A fitted model's guesses for possibly hypothetical materials (not calculations).

We ran ML-HSE06 + SOC on the interface of ZnSeTe (Te content 43.75%) with Si on a (110) GaAs substrate and found that its predicted bandgap of the first layer is 1.79 eV.